Machine-learning estimates for materials that may not exist (not calculations).

| Crystal | Method | Interface energy E_int [J/m²] |
|---|---|---|
| Ti₂In₅/Ge(100) | ML-DFT (r2SCAN) | 0.75 |
| LaZn5 on ZnO(0001) | ML-DFT (r2SCAN) | -1.10 |
| HfGe₂/4H-SiC(000-1) | ML-DFT (r2SCAN) | 1.45 |
| Pt/O-terminated diamond(111) | ML-DFT (r2SCAN) | -0.22 |
| La₃In/GaN(0001) | ML-DFT (r2SCAN) | -0.27 |
| Sr/GaN(10-10) | ML-DFT (r2SCAN) | 0.22 |
| CoZn₁₃/CdSe(0001) | ML-DFT (r2SCAN) | 0.35 |
| Au₃Zn/ZnS(110) | ML-DFT (r2SCAN) | 0.80 |
| Mo2B on InGaP2(110) | ML-DFT (r2SCAN) | 1.34 |
| CaAl2 on Si(111), with segregated Se | ML-DFT (r2SCAN) | -0.03 |
| Ni2Ge on BP(001) | ML-DFT (r2SCAN) | 1.12 |
| Rh₂Sn/Ga₂AsP(110) | ML-DFT (r2SCAN) | 0.41 |
| ZrSi₂/GaN(10-10) | ML-DFT (r2SCAN) | 0.76 |
| Nb₂Se₃/Ge(111) | ML-DFT (r2SCAN) | 0.75 |
| V₃Rh/CdS(000-1) | ML-DFT (r2SCAN) | 0.47 |
| VNi₂/GaAs(110) | ML-DFT (r2SCAN) | 0.99 |
| ScIn₃/InGaP₂(110) | ML-DFT (r2SCAN) | 0.31 |
| LaS on GaN(000-1) | ML-DFT (r2SCAN) | 1.33 |
| PtSn₂/F-terminated diamond(111) | ML-DFT (r2SCAN) | -4.98 |
| Ga/AlGaSb₂(110) | ML-DFT (r2SCAN) | 0.63 |
| PdSn/α-Ga₂O₃(0001) | ML-DFT (r2SCAN) | 1.46 |
| LaGa₂/F-terminated diamond(110) | ML-DFT (r2SCAN) | -4.24 |
| NiGa on 4H-SiC(0001) | ML-DFT (r2SCAN) | 1.63 |
| YAs/Cd₂SeTe(110) | ML-DFT (r2SCAN) | -0.11 |